These calculated values have been blurred a little, so none is exact.

The table lists the approximate r2SCAN+rVV10 ideal work of separation (W_sep) for trigonal NiTe2 (0001) grown on orthorhombic Sc2S3 (001) (remark: this method failed a lab check: work of separation) as 0.22 J/m².
This section concerns the Li-Cd pair (Li_Ga–Cd_Ga) in wurtzite GaN (remark: the host may rearrange around Cd_Ga–Li_Ga(0)), whose metastable acceptor level (1−/0) below Ec in approximate HSE06 hybrid DFT is 1.64 eV.
In the case of a Σ11(332) grain boundary in W with substitutional F at the loose site and substitutional H at the tight site, the per-defect segregation energy from approximate r2SCAN meta-GGA is about -1.5 eV.
For the valence band discontinuity ΔEv (positive if higher in InSe) of 1L-PtSTe/1L-InSe (remark: this method failed a lab check: barrier for holes), approximate r2SCAN+rVV10 with HSE06 band edges yields about -1.98 eV.
With approximate r2SCAN meta-GGA, the energy on the substitutional site in the first atomic layer of Ge relative to the main interface site for the Ge/Si(001) heterostructure with an interfacial Ge or Si atom replaced by Zn (impurity sheet density 1.69×10¹⁴ cm⁻²) is about 0.23 eV.
The complex binding energy (energy released on pairing) for neutral pair from neutral constituents obtained with approximate HSE06 hybrid DFT for the As-Al pair (As_Ge–Al_Ge) in tetragonal GeO2 is 3.6 eV.
